# Properties predicted by machine learning for real and hypothetical materials (not first-principles results)

We ran ML-DFT (r2SCAN) on (Y2O3)0.452(TiO2)0.387(Al2O3)0.161 glass (remark: a learned potential made the glass) and found that its static dielectric constant is 18.4.
We ran ML-DFT (r2SCAN) on a (001)-oriented LaRuZn3 surface (Cmcm, no. 63) and found that its work function is 3.70 eV.
We ran ML-DFT (r2SCAN) on the (101) surface of Ti5Fe4Hg2 (I4/mmm) and found that its surface energy is 1.78 J/m².
We ran ML-r2SCAN+rVV10 on S15H18ClF2NO (C2, no. 5) and found that its hole mass is 11.2 m_e.
We ran ML-r2SCAN+rVV10 with HSE06 band edges on Mo2N(001) (I41/amd) on SrO(100) (Fm-3m), fit 2 (remark: this method failed a lab check) and found that its electron barrier is 1.28 eV.
When ZrNbGa2Fe2 (C2/m, no. 12) is calculated with ML-DFT (r2SCAN), the predicted band gap is 0.00 eV.
We ran ML-DFT (r2SCAN) on RuPd7 (Fm-3m, no. 225) and found that its shear modulus is 62 GPa.
When Sr_Ag in stannite Ag2ZnSnS4 is calculated with ML-hybrid DFT (HSE06) (remark: further charges may be stable), the transition level above valence band (+1/0) is 1.32 eV.
We ran ML-DFT (r2SCAN) on (SiO2)0.592(Sc2O3)0.211(Ta2O5)0.197 glass (remark: a learned potential made the glass) and found that its formation energy is -3.12 eV/atom.
We ran ML-DFT (r2SCAN) on Cu4Zn3Sn2 (P4/mmm, no. 123) and found that its predicted band gap is 0.00 eV.
When KN4O6F (P6/mmm) is calculated with ML-r2SCAN+rVV10, the hole mass is 5.0 m_e.
When Pt(001) on NbN(001) (rock salt structure) is calculated with ML-r2SCAN+rVV10 (remark: this method failed a lab check), the work of separation is 3.46 J/m².
When F_O in Ba2SrGe2O7 (P-421m, no. 113) is calculated with ML-hybrid DFT (HSE06) (remark: further charges may be stable), the transition level above valence band (+1/0) is 3.77 eV.
We ran ML-r2SCAN with HSE06 band edges on V_Be in kesterite Cu2BeSnSe4 (remark: further charges may be stable) and found that its transition level above valence band (0/-1) is 0.11 eV.
We ran ML-r2SCAN+rVV10 on Ba3Ca3P2Au2 (Pm-3m, no. 221) and found that its shear modulus is 21.8 GPa.
When Ba3O2At2 (C2/m, no. 12) is calculated with ML-r2SCAN+rVV10, the predicted band gap is 2.73 eV.
We ran ML-r2SCAN+rVV10 with HSE06 band edges on V_S in BiGaTeS2 (P21/m, no. 11) (at the chemical potential limit most favorable to the defect) (remark: further charges may be stable) and found that its formation energy with Fermi level in mid gap is 0.76 eV.
We ran ML-r2SCAN+rVV10 with HSE06 band edges on Pt(001) on AlPO4(10−12) and found that its electron barrier is 3.66 eV.
We ran ML-HSE06 with spin–orbit coupling on Zn0.1875Cd0.8125Se/In0.25Ga0.75As0.75Sb0.25 on In0.5Ga0.5As(001) (remark: this method failed a lab check) and found that its hole barrier from the first layer into the second is -1.03 eV.
When P63mc ZnS(10-10) [4H polytype] on I41/amd LuPO4(100) is calculated with ML-r2SCAN+rVV10 with HSE06 band edges, the valence offset (film less substrate) is 2.68 eV.
We ran an ML model of the study of adsorption in HSE06 (starting from r2SCAN's structures) on a (10-11)-oriented LiAg surface (P-6m2, no. 187) and found that its adsorption energy of O by HSE06 is -0.85 eV.
When Nb6Co7 (R-3m) is calculated with ML-DFT (r2SCAN), the formation energy is -0.08 eV per atom.
We ran ML-DFT (r2SCAN) on La3YO6 (Cm, no. 8) (T = 300 K) and found that its isotopically pure lattice thermal conductivity is 4.5 W/(m K).
When Ga2(SiN2)3 (R-3c, no. 167) is calculated with ML-DFT (r2SCAN), the electronic permittivity is 4.64.